SiC6P2H18Cl4 [P2_1/c, no. 14] was studied in ML-r²SCAN+rVV10, where its average electron effective mass equals 2.0 m₀. Within ML-r2SCAN, amorphous 63.5MgO·19.8Al2O3·16.8TeO2 (remark: a learned potential made the glass) is found to have an energy of formation per atom of -2.7 eV per atom. Within ML-r²SCAN+rVV10, Hg5BAl9Te20 [I-4, no. 82] is found to have a predicted bandgap of 1.5 eV. The (01-12) face of nickel fluorosilicate [R-3, no. 148] was studied in ML-r²SCAN+rVV10, where its IP equals 9.3 eV. Within ML-r2SCAN, the (11-20) face of Mg2TeO [P3m1, no. 156] is found to have a surface energy per unit area of 0.4 J/m². Within ML-r²SCAN+rVV10, MgZn2Se2S [Cm, no. 8] is found to have a valence-band hole effective mass of 0.9 m₀. Fddd TiGe2(010) on I41/a ZrGeO4(001) was studied in ML-r²SCAN+rVV10 (remark: this method failed a lab check), where its work of separation equals 0.9 J/m². yttrium borate [P2_1/c, no. 14] was studied in ML-PBE0, where its static dielectric constant κ equals 11. Within ML-r2SCAN, the (10-10) face of KZr2O2N [P6_3mc, no. 186] is found to have a surface energy per unit area of 1.1 J/m². Within ML-r2SCAN, Ba3Li6Fe6Cu6P8 [Pmmm, no. 47] is found to have a modulus of rigidity of 46 GPa. largely disordered Zn3Os on amorphous HfO2 was studied in ML-r2SCAN (remark: a learned potential made the glass), where its work of separation with slabs frozen at the interface geometry equals 1.5 J/m². the junction between Ca0.5Pb0.5Sn0.75Ti0.25O3 and KNb0.25Ta0.75O3, strained to SrTiO3 (001) was studied in an ML model of a dielectric-dependent hybrid with spin–orbit coupling (remark: this method failed a lab check), where its CBO (KTa0.75Nb0.25O3 − Ca0.5Pb0.5Sn0.75Ti0.25O3) equals -1.3 eV. crystalline AlRu in contact with a-Al2O3, with 2 interfacial O atoms per nm² was studied in ML-r2SCAN (remark: a learned potential made the glass), where its work of separation with slabs frozen at the interface geometry equals 2.2 J/m². Within ML-r2SCAN, amorphous Hf83Mo17 oxide (remark: a learned potential made the glass) is found to have a static relative permittivity of 18. an amorphous SiO2/HfO2 gate stack with 75% Dy–25% Pr oxide dipole layer was studied in ML-r2SCAN (remark: a learned potential made the glass; this method failed a lab check; the HfO2 is largely crystalline), where its ΔV_T equals -0.45 V. Within ML-r2SCAN, In3PS3 [Cm, no. 8] is found to have an ε_inf of 6.4. Within ML-HSE06+D3, KLi2VTe4 [I-42m, no. 121] is found to have a predicted bandgap of 1.0 eV. Rb15HfTe15Cl5 [P63/mmc] was studied in ML-DD-r²SCANH with spin-orbit coupling, where its predicted bandgap equals 2.2 eV. Within ML-HSE06, Li9Y12Ag3Te4S32 [R-3m, no. 166] is found to have a predicted bandgap of 2.0 eV. Within ML-r²SCAN+rVV10, niobium phosphide (001) [I4_1md]/SrAs (10-10) [P-62m] (remark: this method failed a lab check) is found to have a work of separation of 2.3 J/m². Within ML-r2SCAN, LaAg2Ga3 [P6/mmm] is found to have a Drude plasma energy ħΩ_p of 5.0 eV. The (130) face of TaPtAl [Cmcm, no. 63] was studied in ML-r2SCAN, where its surface energy per unit area equals 2.2 J/m². Within ML-r²SCAN+rVV10, a film of iridium (001) on niobium monoxide (110) (niobium monoxide type) (remark: this method failed a lab check) is found to have a work of separation of 4.5 J/m². Within ML-r2SCAN, MnNi6Rh5 [Immm] is found to have a formation energy from the elements of 0.0 eV per atom. Within ML-rev-vdW-DF2, Mg2Al2TeSe4 [P-3m1, no. 164] is found to have a formation energy from the elements of -0.9 eV per atom. Within ML-r²SCAN+U, the (10-17) surface of FeScO3 [R-3c] is found to have a surface energy per unit area of 1.3 J/m². Within ML-r²SCAN with HSE06's shift, amorphous Mg6Ge16Si12Te66 (remark: a learned potential made the glass; this method failed a lab check) is found to have a predicted E_Tauc of 0.8 eV. K2AcF5 [Cmcm, no. 63] was studied in ML-r2SCAN (remark: without LO-TO splitting), where its highest-frequency Γ mode without LO–TO splitting equals 409 1/cm. crystalline Mo3Au in contact with a-Al2O3 was studied in ML-r2SCAN (remark: a learned potential made the glass; this method failed a lab check), where its effective gate work function φ_m,eff equals 4.4 eV. Within ML-r²SCAN+rVV10, Ba8PtGa2 [C2/m] is found to have a K_0 of 15 GPa. c-BN (110) contacted by dinickel silicide was studied in ML-r²SCAN with HSE06 band edges (remark: this method failed a lab check), where its barrier height Φ_Bn equals 2.9 eV. Within ML-r²SCAN+rVV10, TaNi2 (001) [I4/mmm]/beryllium telluride (110) [F-43m] (remark: this method failed a lab check) is found to have a work of separation of 1.9 J/m².